Machine-learning estimates, not calculations

- LuRh$_{2}$(111)/Ti$_{2}$AlN(0001): surrogate r2SCAN+rVV10 W$_{sep}$ 5.6 J m-2
- Sr$_{2}$B$_{2}$O$_{5}$(101)/SnNb$_{2}$O$_{6}$(100): surrogate r2SCAN+rVV10 W$_{sep}$ 0.62 J m-2